Estimates, from a fitted model

compound | ML-estimated temperature of fusion [kelvin]
AlCr3Cs6Gd3Sb12 is 1098
Cs₃SmI₆ is 949
Pb₅Br₂Cl₃F₅ is 853
SC is 217
Zr₁₁Si₁₀ is 2660
Ca₄Co₃ is 869
Li₂MgGeS₄ (Pna2₁) is 1184
La26In9Ir8 is 1194